Surrogate-model predictions

Calculations on a film of Au (110) on Mg2GeO4 (110) with surrogate r2SCAN+rVV10 (remark: this method failed a lab check: work of separation) yield a work of separation of 1.37 J/m².
With surrogate r2SCAN+rVV10, we obtain for P63/mcm Zr5Si3(10-10) on P6/mmm YbSi2(10-11) a work of separation of 2.75 J/m².
With surrogate r2SCAN+rVV10, we obtain for a film of PtAl (100) on ThSe (100) a work of separation of 1.94 J/m².
With surrogate r2SCAN+rVV10, we obtain for P4/mbm V3B2(201) on I-42d CuGaSe2(110) (remark: this method failed a lab check: work of separation) a work of separation of 2.13 J/m².
Calculations on a film of NbIr (101) on Sn (101) with surrogate r2SCAN+rVV10 yield a work of separation of 2.96 J/m².
With surrogate r2SCAN+rVV10, we obtain for a film of CaTi2O4 (021) on AuZn (110) a work of separation of 2.53 J/m².
With surrogate r2SCAN+rVV10, we obtain for a film of LaMg3 (110) on TiRu (110) a work of separation of 2.98 J/m².
Calculations on a film of Th (111) on Ti (10-11) with surrogate r2SCAN+rVV10 yield a work of separation of 2.88 J/m².